Neural-network predictions for real and hypothetical materials (not calculations).

The (110) surface of Si2TeSe3 in Cm (from the bulk band edges) was studied in ML-HSE06, where its ionization energy equals 5.95 eV. The (110) facet of Mg$_4$V$_6$N$_{12}$Te in I-43m, cubic (from the bulk band edges) was studied in ML-HSE06, where its ionization energy equals 6.29 eV. The (100) facet of K$_2$SiTe$_3$ in P2$_1$/c, monoclinic (from the bulk band edges) was studied in ML-r2SCAN+rVV10, where its ionization energy equals 4.13 eV. Within ML-r2SCAN, the (11-21) facet of calcium monoaluminate in P6$_3$22, hexagonal (from the bulk band edges) is found to have an ionization energy of 6.96 eV. Within ML-r2SCAN+rVV10, the (011) facet of Sr$_3$TaAs$_3$O in Pnma, orthorhombic (from the bulk band edges) is found to have an ionization energy of 3.90 eV. Within ML-r2SCAN, the (100) surface of Ba2NiF6 in P-421m (from the bulk band edges) is found to have an ionization energy of 6.76 eV. The (10-1) facet of Sr$_6$Te$_5$S in C2/m, monoclinic (from the bulk band edges) was studied in ML-HSE06, where its ionization energy equals 4.85 eV. Within ML-HSE06, the (100) facet of ZrAl$_2$V$_2$MoO$_{12}$ in P-1, triclinic (from the bulk band edges) is found to have an ionization energy of 7.57 eV. The (100) facet of SnMoO$_4$ in I4$_1$md, tetragonal (from the bulk band edges) was studied in ML-HSE06, where its ionization energy equals 5.73 eV. Within ML-r2SCAN, the (011) surface of La2As4O9 in P-1 (from the bulk band edges) is found to have an ionization energy of 5.99 eV. Within ML-r2SCAN+U, the (001) facet of HfVO$_4$ in C2/m, monoclinic (from the bulk band edges) is found to have an ionization energy of 6.33 eV. The (10-10) facet of Li$_2$Ag$_4$Te$_3$ in P-3m1, trigonal (from the bulk band edges) was studied in ML-r2SCAN, where its ionization energy equals 4.54 eV. Within ML-HSE06, a Sr2UP3(001) slab in C2/m, #12 (from the bulk band edges) is found to have an ionization energy of 2.91 eV. Within ML-r2SCAN, the (001) facet of LiIr(SO$_4$)$_2$ in C2/m, monoclinic (from the bulk band edges) is found to have an ionization energy of 5.25 eV. Within ML-HSE06, the (110) surface of Fe2Ge3O8 in P4332 (from the bulk band edges) is found to have an ionization energy of 6.56 eV. The (01-1) facet of K$_2$PbS$_2$ in P-1, triclinic (from the bulk band edges) was studied in ML-r2SCAN, where its ionization energy equals 3.82 eV. The (110) facet of Na$_4$GeS$_4$ in P-42$_1$c, tetragonal (from the bulk band edges) was studied in ML-HSE06, where its ionization energy equals 5.17 eV. Within ML-r2SCAN, the (11-22) facet of LaHS in P-6m2, hexagonal (from the bulk band edges) is found to have an ionization energy of 4.80 eV. The (100) facet of FeNbO$_3$F in P2$_1$/m, monoclinic (from the bulk band edges) was studied in ML-HSE06, where its ionization energy equals 6.37 eV. The (010) facet of Cs$_2$ZnGa$_2$S$_5$ in Cm, monoclinic (from the bulk band edges) was studied in ML-HSE06, where its ionization energy equals 5.81 eV. The (011) surface of BaSn(SbO4)2 in P212121 (from the bulk band edges) was studied in ML-r2SCAN, where its ionization energy equals 7.06 eV. Within ML-r2SCAN+rVV10, the (010) facet of KCuUTe$_3$ in Cmcm, orthorhombic (from the bulk band edges) is found to have an ionization energy of 2.97 eV. Within ML-r2SCAN, the (201) facet of lanthanum hydride oxide in P4/nmm, tetragonal (from the bulk band edges) is found to have an ionization energy of 4.92 eV. The (110) facet of Ag$_2$HgGeS$_4$ in I-42m, tetragonal (from the bulk band edges) was studied in ML-HSE06, where its ionization energy equals 6.47 eV.